Surrogate-model predictions (not calculations).

crystal	symmetry	theory	remark	result
GaP–AlAs heterointerface on a (110) GaAs substrate	-	ML-HSE06 with spin–orbit coupling	this method failed a lab check	valence band offset of the first layer with respect to the second layer 0.24 eV
orthorhombic Sb2SnSr5	Pnma	ML-r2SCAN+rVV10	-	electron effective mass 0.57 m₀